Throughout this document, values are a machine-learned model's estimates of what the named functional would produce, not calculations or measurements. Some random noise has been added.

In the ML-predicted HSE06 description of one Cl atom in an interstitial position paired with Bi substituting for C at nearest-neighbour distance in SiC (P63mc) (remark: all defects neutral), the binding energy is 2.1 eV.
Checked the ML-predicted HSE06 complex binding energy (sum of the two neutral formation energies minus that of the neutral pair) for a vacancy on the Ce sublattice immediately neighbouring substitutional P on the O site in CeO2 (Fm-3m) and got 6.4 eV.
The short answer is that the ML-predicted HSE06 binding energy (drop in energy from two distant neutral defects to one neutral pair) for a defect pair in WS2 (P63/mmc) with a single Na interstitial next to a single Ag interstitial is 1.1 eV.
Q: What is the ML-predicted HSE06 complex binding energy (sum of the two neutral formation energies minus that of the neutral pair) for the Se_N substitutional defect and one S atom in place of a host N atom on neighbouring sites in β-Si3N4? A: about 0.69 eV.
The short answer is that the ML-predicted HSE06 pair dissociation energy (energy needed to split the neutral pair into isolated neutral defects) for a pair of adjacent defects in GaAs comprising substitutional O on the As site and a single Au atom replacing Ga is about 1.8 eV.
The ML-predicted HSE06 pair stabilization energy (energy saved by combining two neutral defects into a neutral complex) for a defect pair in Ga2O3 with a vacancy on the Ga sublattice next to the Co_Ga substitutional defect is about 1.3 eV.
The ML-predicted HSE06 data give the neutral complex binding energy for substitutional Li on the Ti site in the first coordination shell of a vacancy left by a missing O atom in rutile TiO2 as 4.9 eV.
Density functional theory with ML-predicted HSE06 puts the pair binding energy for a complex of interstitial Ru and Mo at a site normally held by Sn at nearest-neighbour separation in litharge-type SnO (remark: all defects neutral) at 2.9 eV.
We report the ML-predicted HSE06 binding energy for a single Ru adatom taken up by a vacant Mo site in monolayer MoTe2 (remark: all defects neutral) as 3.67 eV.
Next is the nearest-neighbour pair of one W atom adsorbed on the sheet and a single Ti adatom in monolayer MoS2, where ML-predicted HSE06 puts the pair stabilization energy (energy saved by combining two neutral defects into a neutral complex) at about 2.5 eV.
For a system consisting of the Ag_W substitutional defect and C at an interstitial site in adjacent positions in the bulk 2H-WS2 lattice, the ML-predicted HSE06 binding energy (neutral pair relative to its separate neutral parts, positive if bound) is 1.2 eV.
With ML-predicted HSE06, the pair binding energy for In occupying one Ti site next to interstitial W in anatase TiO2 (remark: all defects neutral) is 3.3 eV.
Here the defect-defect binding energy for interstitial O with La on the Sc sublattice as its nearest neighbour in bixbyite Sc2O3 (remark: all defects neutral) is given by ML-predicted HSE06 as 0.85 eV.
For reference, the ML-predicted HSE06 neutral-pair binding energy for one Co atom in an interstitial position trapped at the B vacancy in cubic BN is 11.2 eV.
